The numbers that follow are not calculations or measurements: all are machine-learned estimates of what the specified method would give. Some random noise has been added.

Our surrogate r2SCAN estimate of the energy of segregation (dopant at the optimal interface site minus dopant in the semiconductor) for an interface between CoSi and Si(110) containing Te on a host lattice site (remark: an idealized interface) is about -2.06 eV.
For a system consisting of the fluorine–antimony complex (F_O–Sb_Al) in theta-alumina, the surrogate HSE06 binding energy (positive if they attract) (between neutral defects) is about 1.14 eV.
The predicted Eb (energy released on pairing) for neutral defects for O on Si's site next to interstitial W in diamond cubic Si (Fd-3m), using surrogate HSE06, is 2.15 eV.
For a system consisting of a phosphorus substitutional on oxygen adjacent to interstitial fluorine in rhombohedral perovskite lanthanum aluminate, the surrogate HSE06 association energy (neutral defects, isolated defects minus complex) is about 1.86 eV.
If you need the relaxed work of separation for TiAl(101) deposited over N at 0.50 monolayer coverage on HfO2(-111) (baddeleyite structure) (remark: this method failed a lab check: a work of adhesion's change between two substrates), surrogate r2SCAN+rVV10 gives about 1.76 J/m^2.
Based on surrogate HSE06, the binding energy Eb (positive = bound) for neutral defects for the Al_{i}-Mo_{i} associate in zinc-blende silicon carbide is estimated at 2.08 eV.
We report the surrogate r2SCAN work of separation (relaxed separated slabs minus the joined interface, per unit area, with the impurity on its preferred side) for the Cr(110)/HfO2(111) (baddeleyite structure) junction incorporating an amount of C equivalent to 0.25 ML (remark: not checked against measurements) as 1.13 J/m^2.
Surrogate r2SCAN relaxed work of adhesion for TiSi2(111) (C49 structure) coated with Cu3Au(111), with S at an areal density of 8.0 nm^-2 at the boundary (remark: not checked against measurements): 0.7 J/m^2.
